Calculated results with some random noise added

At the approximate DFT-r2SCAN level, Au migration by the interstitial mechanism in ZnSe (space group F-43m) (zinc-blende, charge +1) shows a migration barrier for 3D diffusion of 0.28 eV.

According to approximate DFT-HSE06, a titanium atom occupying a hafnium lattice site (TiHf) in o-hafnium dioxide (space group No. 29) has a trap level E$_t$ − E$_v$ (+/0) of 0.67 eV.

According to approximate DFT-HSE06, a pair made of a zirconium atom occupying a scandium lattice site and a nitrogen atom occupying an oxygen lattice site (ZrSc–NO) in bixbyite scandium(III) oxide has a pairing energy (positive if bound) for (N$_{O}$-Zr$_{Sc}$)$^{+}$ formed from N$_{O}^{0}$ + Zr$_{Sc}^{+}$ of 0.14 eV.

At the approximate DFT-HSE06 level, a pair made of a zirconium atom occupying a gallium lattice site and a titanium atom occupying a gallium lattice site (ZrGa–TiGa) in beta-gallia (space group No. 12) shows a pairing energy (positive if bound) for (Ti$_{Ga}$-Zr$_{Ga}$)$^{+}$ formed from Ti$_{Ga}^{0}$ + Zr$_{Ga}^{+}$ of -0.41 eV.

According to approximate DFT-HSE06, H migration by the interstitial mechanism in InGaZnO4 (space group P2/m) (ordered crystalline, charge +1) has a ΔE$_m$ ([0 1 0] direction) of 0.09 eV.

At the approximate DFT-r2SCAN level, sulfur diffusing interstitially in 3C-carborundum (space group No. 216) (charge state +2) shows a migration barrier for 3D diffusion of 2.3 eV.

At the approximate DFT-HSE06 level, W on Hf's site next to a vacancy of O in HfZrO4 (space group Pc) (an ordered alloy) shows a trap level E$_t$ − E$_v$ (2+/+) of 3.32 eV.

At the approximate DFT-HSE06 level, a pair made of a substitutional boron dopant and a substitutional gold dopant (BSi–AuSi) in c-elemental silicon shows a pairing energy (positive if bound) for Fermi energy at mid-gap of 0.16 eV.

According to approximate DFT-r2SCAN, boron diffusing interstitially in zinc-blende aluminium arsenide (space group No. 216) (charge state +1) has a migration barrier for 3D diffusion of 0.02 eV.

At the approximate DFT-r2SCAN level, vanadium diffusing interstitially in zinc-blende gallium monophosphide (space group No. 216) (charge state 0, unpaired electrons: 5) shows a migration barrier for 3D diffusion of 0.79 eV.

At the approximate DFT-HSE06 level, a pair made of a lanthanum vacancy and an aluminum atom occupying a lanthanum lattice site (VLa–AlLa) in hexagonal lanthanum(III) oxide (remark: the host may rearrange around Al_La–v_La(0); the host may rearrange around Al_La–v_La(-1); Al_La–v_La can rearrange into a lower defect) shows a trap level E$_t$ − E$_v$ (0/−) of 1.21 eV.

According to approximate DFT-HSE06, a pair made of a tin atom occupying a silicon lattice site and a tin atom occupying a silicon lattice site (SnSi–SnSi) in quartz (silicon(IV) oxide) (space group No. 154) has a pairing energy (positive if bound) for (Sn$_{Si}$-Sn$_{Si}$)$^{0}$ formed from Sn$_{Si}^{0}$ + Sn$_{Si}^{0}$ of 0.43 eV.

According to approximate DFT-HSE06, a pair made of a zirconium atom occupying an indium lattice site and a silicon atom occupying an indium lattice site (ZrIn–SiIn) in bixbyite indium sesquioxide (space group No. 206) has a pairing energy (positive if bound) for neutral defects of -0.2 eV.

At the approximate DFT-HSE06 level, a pair made of fluorine at an interstitial site and an oxygen atom occupying a nitrogen lattice site (F$_{i}$–O$_{N}$) in wurtzite gallium mononitride (remark: O_N–F_i(+2) can rearrange into a lower defect; F_i can rearrange into a lower defect) shows a pairing energy (positive if bound) for (O$_{N}$-F$_{i}$)$^{2+}$ formed from O$_{N}^{+}$ + F$_{i}^{+}$ of -0.33 eV.

At the approximate DFT-r2SCAN level, sodium diffusing interstitially in diamond-cubic carbon (space group No. 227) (charge state +1) shows a migration barrier for 3D diffusion of 2.06 eV.

According to approximate DFT-r2SCAN, chlorine diffusing interstitially in wurtzite aluminium nitride (space group No. 186) (charge state +1) has a migration barrier for 3D diffusion of 1.32 eV.

According to approximate DFT-HSE06, a pair made of an aluminum vacancy and a magnesium atom occupying an aluminum lattice site (VAl–MgAl) in theta-aluminium oxide (remark: Mg_Al–v_Al(+2) can rearrange into a lower defect; the host may rearrange around Mg_Al–v_Al(+2); the host may rearrange around Mg_Al–v_Al(+1); Mg_Al–v_Al can rearrange into a lower defect) has a trap level E$_t$ − E$_v$ (2+/+) of 0.33 eV.

At the approximate DFT-HSE06 level, F on O's site next to a vacancy of O in wurtzite BeO (space group P63mc) (remark: F_O–v_O(-2) has rearranged away from the named sites; some electrons of F_O(-3) may be the host's own; some electrons of v_O(-4) may be the host's own; v_O(-4) has rearranged away from the named sites; v_O(-4) may not be converged; the host may rearrange around v_O(-4)) shows a pairing energy (positive if bound) for Fermi energy at the conduction band edge of -2.73 eV.

At the approximate DFT-HSE06 level, a pair made of a chlorine atom occupying an oxygen lattice site and a carbon atom occupying an oxygen lattice site (ClO–CO) in m-zirconium oxide (remark: a level of C_O–Cl_O may be missing) shows a trap level E$_t$ − E$_v$ (−/2−) of 4.85 eV.

At the approximate DFT-HSE06 level, a tungsten divacancy (VW–VW) in tungstenite (tungsten(IV) sulfide) (space group No. 194) (remark: v_W–v_W(-3) may not be converged) shows a pairing energy (positive if bound) for (V$_{W}$-V$_{W}$)$^{3-}$ formed from V$_{W}^{2-}$ + V$_{W}^{-}$ of 1.36 eV.

At the approximate DFT-HSE06 level, a pair made of a magnesium vacancy and a lithium atom occupying a magnesium lattice site (VMg–LiMg) in B1 magnesium monoxide shows a trap level E$_t$ − E$_v$ (2−/3−) of 1.33 eV.

At the approximate DFT-HSE06 level, a silicon vacancy (VSi) in zircon-type hafnium(IV) silicate (remark: v_Si(+2) can rearrange into a lower defect; the host may rearrange around v_Si(+2); v_Si(0) can rearrange into a lower defect; v_Si can rearrange into a lower defect) shows a trap level E$_t$ − E$_v$ (2+/0) of 0.67 eV.

According to approximate DFT-HSE06, a pair made of an oxygen vacancy and a magnesium atom occupying a titanium lattice site (VO–MgTi) in tetragonal strontium titanium oxide (space group No. 140) (remark: sensitive to the host's soft mode; the perfect host can distort, which the reference lacks) has a pairing energy (positive if bound) for (Mg$_{Ti}$-V$_{O}$)$^{0}$ formed from Mg$_{Ti}^{2-}$ + V$_{O}^{2+}$ of 0.44 eV.

According to approximate DFT-HSE06, calcium diffusing interstitially in anatase titanium(IV) oxide (space group No. 141) (charge state +2) has a migration barrier for 3D diffusion of 0.76 eV.

According to approximate DFT-HSE06, a pair made of a germanium atom occupying a silicon lattice site and a carbon atom occupying a nitrogen lattice site (GeSi–CN) in beta-trisilicon tetranitride (space group No. 176) has a pairing energy (positive if bound) for neutral defects of -0.27 eV.

According to approximate DFT-HSE06, gallium diffusing interstitially in rhombohedral lithium metatantalate (space group No. 161) (charge state +3) has a migration barrier in the (0 0 1) plane of 2.29 eV.